At the ML-DFT-r2SCAN level, TaSc5C4 (130) [C2/m] shows a γ_surf of 1.53 J/m². According to ML-DFT-r2SCAN, TaPt2 (0001) [P6/mmm] has a γ_surf of 2.17 J/m². According to ML-DFT-r2SCAN, HfRu2Sb3O12 (100) [Cmm2] has a γ_surf of 0.87 J/m². At the ML-r²SCAN+rVV10 level, Hg2PtSnSe4 (102) [I-4] shows a γ_surf of 0.40 J/m². At the ML-r²SCAN+rVV10 level, rhombohedral double perovskite Ba2BiTaO6 (11-20) shows a γ_surf of 0.81 J/m². According to ML-DFT-r2SCAN, MgRhAl11 (10-1) [C2/m] has a γ_surf of 0.97 J/m². At the ML-DFT-r2SCAN level, W8Ge5 (20-21) [P63mc] shows a γ_surf of 1.73 J/m². At the ML-DFT-r2SCAN level, the (120) surface of Zn4FeSe5 [P21212] shows a γ_surf of 0.44 J/m². According to ML-DFT-PBEsol, VCuSiAs (113) [P4/nmm] has a γ_surf of 1.40 J/m². At the ML-DFT-r2SCAN level, CaNiSi3 (110) [I4mm] shows a γ_surf of 1.16 J/m². According to ML-DFT-r2SCAN, BaCdTi2Te6 (211) [Fm-3m] has a γ_surf of 0.23 J/m². According to ML-DFT-r2SCAN, Pt3Ga2Sb (021) [Pnma] has a γ_surf of 1.04 J/m². According to ML-DFT-r2SCAN, MgGa2SiN4 (2-1-16) [R-3] has a γ_surf of 1.97 J/m². According to ML-DFT-r2SCAN, OsZn (0001) [P-6m2] has a γ_surf of 1.62 J/m². According to ML-r²SCAN+rVV10, the (321) surface of Tl2CdGeTe4 [I-42m] has a γ_surf of 0.36 J/m². According to ML-DFT-r2SCAN, LaAg2Zn3 (20-21) [P6/mmm] has a γ_surf of 1.06 J/m². According to ML-DFT-r2SCAN, Ta4W9 (10-11) [R-3m] has a γ_surf of 3.66 J/m². According to ML-DFT-r2SCAN, Ru5Ge2B (112) [I4/mcm] has a γ_surf of 1.90 J/m². According to ML-DFT-r2SCAN, Ta5MoMn4 (102) [P4/mmm] has a γ_surf of 3.17 J/m². At the ML-r²SCAN+rVV10 level, the (11-22) surface of YHTe [P-6m2] shows a γ_surf of 1.06 J/m². At the ML-r²SCAN+rVV10 level, Sc4GaSb2 (041) [Cmcm] shows a γ_surf of 1.24 J/m². At the ML-DFT-r2SCAN level, FeAsSiO4 (110) [P4122] shows a γ_surf of 0.52 J/m². At the ML-DFT-r2SCAN level, WPd6Au (112) [P4/mmm] shows a γ_surf of 1.66 J/m². According to ML-DFT-r2SCAN, the (010) surface of AgAl4Au [Cmmm] has a γ_surf of 0.94 J/m². According to ML-r²SCAN+rVV10, AgMg2AlTe4 (101) [I-4] has a γ_surf of 0.49 J/m². According to ML-DFT-r2SCAN, SrFeOS (210) [Pnma] has a γ_surf of 0.63 J/m². According to ML-DFT-PBEsol, LiReC (100) [F-43m] has a γ_surf of 1.45 J/m². According to ML-DFT-r2SCAN, Pd15Si (10-11) [P-6m2] has a γ_surf of 1.64 J/m². According to ML-DFT-r2SCAN, KCuBeTiSe3S (011) [Ama2] has a γ_surf of 0.24 J/m². At the ML-DFT-r2SCAN level, ScCu2C3 (01-13) [P3m1] shows a γ_surf of 1.15 J/m². According to ML-DFT-r2SCAN, the (111) surface of InVSi [P4/nmm] has a γ_surf of 1.04 J/m². At the ML-r²SCAN+rVV10 level, the (0001) surface of Cu2Mo2Te5 [P312] shows a γ_surf of 0.18 J/m².